{"compound": "BaSnO₃/Pb₀.₅Sr₀.₅TiO₃ heterojunction, (001) orientation, at the in-plane lattice constant of SrTiO₃", "method": "an ML model of a dielectric-dependent hybrid+SOC", "remark": "this method failed a lab check", "valence-band offset (first layer minus the second layer) [eV]": -1.74}
{"compound": "β-Al₀.₇₅In₀.₅Ga₀.₇₅O₃/β-Y₁.₅Sc₀.₅O₃ heterojunction, (010) orientation, at the in-plane lattice constant of β-Al₀.₂₅Ga₁.₇₅O₃", "method": "an ML model of a dielectric-dependent hybrid+SOC", "remark": "this method failed a lab check", "valence-band offset (first layer minus the second layer) [eV]": -0.02}
{"compound": "KTaO₃/BiInO₃ heterojunction, (001) orientation, at the in-plane lattice constant of Ba₀.₅Sr₀.₅Zr₀.₂₅Hf₀.₇₅O₃", "method": "an ML model of a dielectric-dependent hybrid+SOC", "remark": "this method failed a lab check", "valence-band offset (first layer minus the second layer) [eV]": -0.49}
{"compound": "PbHfO₃/LaAlO₃ heterojunction, (001) orientation, at the in-plane lattice constant of Ba₀.₅Ca₀.₅Hf₀.₅Ti₀.₅O₃", "method": "an ML model of a dielectric-dependent hybrid+SOC", "remark": "this method failed a lab check", "valence-band offset (first layer minus the second layer) [eV]": 0.77}
{"compound": "La0.5Bi0.5ScO3/La0.5Y0.5GaO3 on Sr0.5Ca0.5TiO3(001)", "method": "an ML model of a dielectric-dependent hybrid+SOC", "remark": "this method failed a lab check", "valence-band offset (first layer minus the second layer) [eV]": 1.20}
{"compound": "Ca₀.₅Sr₀.₅TiO₃/Pb₀.₅Ba₀.₅TiO₃ heterojunction, (001) orientation, at the in-plane lattice constant of CaHfO₃", "method": "an ML model of a dielectric-dependent hybrid+SOC", "remark": "this method failed a lab check", "valence-band offset (first layer minus the second layer) [eV]": -0.71}
{"compound": "PbTi₀.₅Zr₀.₅O₃/CaZrO₃ heterojunction, (001) orientation, at the in-plane lattice constant of BiScO₃", "method": "an ML model of a dielectric-dependent hybrid+SOC", "remark": "this method failed a lab check", "valence-band offset (first layer minus the second layer) [eV]": 1.34}
{"compound": "PbTiO₃/Pb₀.₅Ba₀.₅TiO₃ heterojunction, (001) orientation, at the in-plane lattice constant of CaZrO₃", "method": "an ML model of a dielectric-dependent hybrid+SOC", "remark": "this method failed a lab check", "valence-band offset (first layer minus the second layer) [eV]": 0.27}
{"compound": "BaSnO₃/PbTiO₃ heterojunction, (001) orientation, at the in-plane lattice constant of Ba₀.₅Sr₀.₅Sn₀.₂₅Ge₀.₇₅O₃", "method": "an ML model of a dielectric-dependent hybrid+SOC", "remark": "this method failed a lab check", "valence-band offset (first layer minus the second layer) [eV]": -1.73}
{"compound": "SrSn0.75Ti0.25O3/KTaO3 on NdGaO3(001)", "method": "an ML model of a dielectric-dependent hybrid+SOC", "remark": "this method failed a lab check", "valence-band offset (first layer minus the second layer) [eV]": -0.12}
{"compound": "β-Ga₁.₇₅In₀.₂₅O₃/β-Al₀.₂₅In₀.₅Ga₁.₂₅O₃ heterojunction, (2̄01) orientation, at the in-plane lattice constant of β-Al₀.₅Ga₁.₅O₃", "method": "an ML model of a dielectric-dependent hybrid+SOC", "remark": "this method failed a lab check", "valence-band offset (first layer minus the second layer) [eV]": -0.24}
{"compound": "La0.5Y0.5Al0.5Sc0.5O3/K0.5Na0.5NbO3 on BaTiO3(001)", "method": "an ML model of a dielectric-dependent hybrid+SOC", "remark": "this method failed a lab check", "valence-band offset (first layer minus the second layer) [eV]": -0.22}
{"compound": "KTaO3/AgNbO3 on BiAl0.75Lu0.25O3(001)", "method": "an ML model of a dielectric-dependent hybrid+SOC", "remark": "this method failed a lab check", "valence-band offset (first layer minus the second layer) [eV]": -1.21}
{"compound": "LaGaO₃/Sr₀.₅Pb₀.₅Zr₀.₂₅Sn₀.₇₅O₃ heterojunction, (001) orientation, at the in-plane lattice constant of BaTi₀.₅Ge₀.₅O₃", "method": "an ML model of a dielectric-dependent hybrid+SOC", "remark": "this method failed a lab check", "valence-band offset (first layer minus the second layer) [eV]": -0.56}
{"compound": "SrZrO₃/PbTi₀.₂₅Hf₀.₇₅O₃ heterojunction, (001) orientation, at the in-plane lattice constant of SrZrO₃", "method": "an ML model of a dielectric-dependent hybrid+SOC", "remark": "this method failed a lab check", "valence-band offset (first layer minus the second layer) [eV]": -1.32}
{"compound": "β-Ga₁.₂₅Al₀.₇₅O₃/β-AlGa₀.₅In₀.₅O₃ heterojunction, (2̄01) orientation, at the in-plane lattice constant of β-AlGaO₃", "method": "an ML model of a dielectric-dependent hybrid+SOC", "remark": "this method failed a lab check", "valence-band offset (first layer minus the second layer) [eV]": -0.45}
{"compound": "β-Ga₂O₃/β-In₀.₅Al₁.₅O₃ heterojunction, (2̄01) orientation, at the in-plane lattice constant of β-Al₀.₇₅Ga₁.₂₅O₃", "method": "an ML model of a dielectric-dependent hybrid+SOC", "remark": "this method failed a lab check", "valence-band offset (first layer minus the second layer) [eV]": -0.01}
{"compound": "PbTi₀.₇₅Zr₀.₂₅O₃/SrZrO₃ heterojunction, (001) orientation, at the in-plane lattice constant of PbTiO₃", "method": "an ML model of a dielectric-dependent hybrid+SOC", "remark": "this method failed a lab check", "valence-band offset (first layer minus the second layer) [eV]": 1.42}
{"compound": "β-Al1.5In0.25Ga0.25O3/β-Lu2O3 on β-Al0.5Ga1.5O3(010)", "method": "an ML model of a dielectric-dependent hybrid+SOC", "remark": "this method failed a lab check", "valence-band offset (first layer minus the second layer) [eV]": -0.80}
{"compound": "BaZrO3/Sr0.5Pb0.5Hf0.5Ti0.5O3 on AgNbO3(001)", "method": "an ML model of a dielectric-dependent hybrid+SOC", "remark": "this method failed a lab check", "valence-band offset (first layer minus the second layer) [eV]": -1.27}
{"compound": "β-Ga₂O₃/β-In₀.₅Al₁.₅O₃ heterojunction, (2̄01) orientation, at the in-plane lattice constant of β-Al₀.₇₅In₀.₅Ga₀.₇₅O₃", "method": "an ML model of a dielectric-dependent hybrid+SOC", "remark": "this method failed a lab check", "valence-band offset (first layer minus the second layer) [eV]": 0.16}
{"compound": "β-Al0.5In0.25Ga1.25O3/β-Al1.5In0.5O3 on β-Al0.25Ga1.75O3(−201)", "method": "an ML model of a dielectric-dependent hybrid+SOC", "remark": "this method failed a lab check", "valence-band offset (first layer minus the second layer) [eV]": 0.20}
{"compound": "β-Ga2O3/β-Al0.75In0.5Ga0.75O3 on β-Al0.5Ga1.5O3(−201)", "method": "an ML model of a dielectric-dependent hybrid+SOC", "remark": "this method failed a lab check", "valence-band offset (first layer minus the second layer) [eV]": -0.34}
{"compound": "Na₀.₅K₀.₅TaO₃/SrZrO₃ heterojunction, (001) orientation, at the in-plane lattice constant of GdScO₃", "method": "an ML model of a dielectric-dependent hybrid+SOC", "remark": "this method failed a lab check", "valence-band offset (first layer minus the second layer) [eV]": 0.27}
{"compound": "β-Al₀.₂₅In₀.₂₅Ga₁.₅O₃/β-AlGaO₃ heterojunction, (2̄01) orientation, at the in-plane lattice constant of β-Al₁.₂₅In₀.₅Ga₀.₂₅O₃", "method": "an ML model of a dielectric-dependent hybrid+SOC", "remark": "this method failed a lab check", "valence-band offset (first layer minus the second layer) [eV]": 0.26}
{"compound": "SrSnO₃/Ca₀.₅Ba₀.₅ZrO₃ heterojunction, (001) orientation, at the in-plane lattice constant of SrTiO₃", "method": "an ML model of a dielectric-dependent hybrid+SOC", "remark": "this method failed a lab check", "valence-band offset (first layer minus the second layer) [eV]": -0.34}
{"compound": "BiGaO₃/Ba₀.₅Pb₀.₅Hf₀.₂₅Ti₀.₇₅O₃ heterojunction, (001) orientation, at the in-plane lattice constant of SrZrO₃", "method": "an ML model of a dielectric-dependent hybrid+SOC", "remark": "this method failed a lab check", "valence-band offset (first layer minus the second layer) [eV]": 0.27}
{"compound": "β-AlIn0.25Ga0.75O3/β-Al0.5In0.25Ga1.25O3 on β-Al0.5In0.25Ga1.25O3(001)", "method": "an ML model of a dielectric-dependent hybrid+SOC", "remark": "this method failed a lab check", "valence-band offset (first layer minus the second layer) [eV]": -0.20}
{"compound": "PbHf0.75Sn0.25O3/PbHfO3 on CaZrO3(001)", "method": "an ML model of a dielectric-dependent hybrid+SOC", "remark": "this method failed a lab check", "valence-band offset (first layer minus the second layer) [eV]": -0.08}
{"compound": "β-Al1.25In0.5Fe0.25O3/β-Ga2O3 on β-Al0.75In0.5Ga0.75O3(−201)", "method": "an ML model of a dielectric-dependent hybrid+SOC", "remark": "this method failed a lab check", "valence-band offset (first layer minus the second layer) [eV]": 0.02}
{"compound": "β-Al₀.₂₅In₀.₂₅Ga₁.₅O₃/β-Al₁.₂₅In₀.₅Ga₀.₂₅O₃ heterojunction, (010) orientation, at the in-plane lattice constant of β-Al₀.₂₅Ga₁.₇₅O₃", "method": "an ML model of a dielectric-dependent hybrid+SOC", "remark": "this method failed a lab check", "valence-band offset (first layer minus the second layer) [eV]": 0.15}
{"compound": "β-Al₀.₅In₀.₂₅Ga₁.₂₅O₃/β-AlGaO₃ heterojunction, (2̄01) orientation, at the in-plane lattice constant of β-Al₁.₂₅In₀.₂₅Ga₀.₅O₃", "method": "an ML model of a dielectric-dependent hybrid+SOC", "remark": "this method failed a lab check", "valence-band offset (first layer minus the second layer) [eV]": 0.39}